Predictions of a model fitted to DFT for materials that may not exist:

SrMg2As2 (strontium magnesium arsenide) (space group P-3m1), tin-on-arsenic substitution; ML-HSE06 (remark: further charges may be stable); (-1/0) thermodynamic transition level above the valence band edge 0.8 eV
manganese tetraphosphide (space group Cc), phosphorus-on-manganese antisite; ML-r2SCAN+rVV10 with HSE06 band edges (remark: further charges may be stable); (-1/0) thermodynamic transition level above the valence band edge 1.4 eV
scandium tantalate (space group Pnc2), gold-on-tantalum substitution; ML-r2SCAN with HSE06 band edges (remark: further charges may be stable); (-1/0) thermodynamic transition level above the valence band edge 1.8 eV
magnesium aluminum oxide (space group P2_1/m), aluminum-on-magnesium antisite; ML-r2SCAN with HSE06 band edges (remark: further charges may be stable); (-1/0) thermodynamic transition level above the valence band edge 6.0 eV
CrInBi2O6 (space group Pnma), O vacancy; ML-r2SCAN with HSE06 band edges (remark: further charges may be stable); (-1/0) thermodynamic transition level above the valence band edge 2.6 eV
MgB2SiN4 (space group I-42m), nitrogen vacancy; ML-HSE06 (remark: further charges may be stable); (-1/0) thermodynamic transition level above the valence band edge 4.2 eV
Sr3Mg2Cu2As4 (strontium magnesium copper arsenide) (space group P-3m1), lithium-on-strontium substitution; ML-r2SCAN with HSE06 band edges (remark: further charges may be stable); (-1/0) thermodynamic transition level above the valence band edge 0.0 eV
lanthanum oxyselenide (space group P-3m1), titanium-on-lanthanum substitution; ML-HSE06 (remark: further charges may be stable); (-1/0) thermodynamic transition level above the valence band edge 2.8 eV